- Co2Si deposited on diamond(001): ML-r²SCAN with HSE06 band edges (remark: this method failed a lab check) Schottky barrier Φ_n 4.42 eV
- TaPd3 deposited on O-terminated diamond(111): ML-r²SCAN with HSE06 band edges (remark: this method failed a lab check) Schottky barrier Φ_n 3.37 eV
- Yb3Si5 deposited on GaN(10-10): ML-r²SCAN with HSE06 band edges (remark: this method failed a lab check) Schottky barrier Φ_n 0.84 eV
- CaAl2 deposited on Si(110), with H segregation: ML-r²SCAN with HSE06 band edges (remark: this method failed a lab check) Schottky barrier Φ_n 0.49 eV
- HfRh3 deposited on AlGaN2(000-1): ML-r²SCAN with HSE06 band edges (remark: this method failed a lab check) Schottky barrier Φ_n 2.02 eV
- Mg2Y deposited on Si(001), with Al segregation: ML-r²SCAN with HSE06 band edges (remark: this method failed a lab check) Schottky barrier Φ_n 0.22 eV
- LaPb3 on InGaAs2(001): ML-r²SCAN with HSE06 band edges (remark: this method failed a lab check) Schottky barrier Φ_n -0.39 eV
- YSn3 deposited on AlN(000-1): ML-r²SCAN with HSE06 band edges (remark: this method failed a lab check) Schottky barrier Φ_n 2.27 eV
- LaRh3 deposited on O-terminated diamond(001): ML-r²SCAN with HSE06 band edges (remark: this method failed a lab check) Schottky barrier Φ_n 3.81 eV
- RhGe on Si(001): ML-r²SCAN with HSE06 band edges (remark: this method failed a lab check) Schottky barrier Φ_n 0.61 eV
- TiB on GaN(10-10): ML-r²SCAN with HSE06 band edges (remark: this method failed a lab check) Schottky barrier Φ_n 0.71 eV
- VB2 deposited on β-Ga2O3(-201): ML-r²SCAN with HSE06 band edges (remark: this method failed a lab check) Schottky barrier Φ_n -0.08 eV
- Lu5Si3 deposited on Si(001), with Te segregation: ML-r²SCAN with HSE06 band edges (remark: this method failed a lab check) Schottky barrier Φ_n 0.21 eV
- RhPb deposited on BAs(110): ML-r²SCAN with HSE06 band edges (remark: this method failed a lab check) Schottky barrier Φ_n 1.49 eV
- LaC2 on CdZnTe2(001): ML-r²SCAN with HSE06 band edges (remark: this method failed a lab check) Schottky barrier Φ_n 0.09 eV
- VB on Si(001), with segregated As: ML-r²SCAN with HSE06 band edges (remark: this method failed a lab check) Schottky barrier Φ_n 0.43 eV
- LaRu2 deposited on InP(001): ML-r²SCAN with HSE06 band edges (remark: this method failed a lab check) Schottky barrier Φ_n 0.03 eV
- YSn3 on c-BN(001): ML-r²SCAN with HSE06 band edges (remark: this method failed a lab check) Schottky barrier Φ_n 3.46 eV
- Re deposited on CdTe(110): ML-r²SCAN with HSE06 band edges (remark: this method failed a lab check) Schottky barrier Φ_n -0.12 eV
- NbB on ZnO(10-10): ML-r²SCAN with HSE06 band edges (remark: this method failed a lab check) Schottky barrier Φ_n 0.00 eV
- IrSn2 deposited on GaN(000-1): ML-r²SCAN with HSE06 band edges (remark: this method failed a lab check) Schottky barrier Φ_n 1.72 eV
- YCu5 on CdTe(110): ML-r²SCAN with HSE06 band edges (remark: this method failed a lab check) Schottky barrier Φ_n -0.04 eV
- MoB on O-terminated diamond(111): ML-r²SCAN with HSE06 band edges (remark: this method failed a lab check) Schottky barrier Φ_n 3.36 eV
- RuGa deposited on F-terminated diamond(110): ML-r²SCAN with HSE06 band edges (remark: this method failed a lab check) Schottky barrier Φ_n 0.97 eV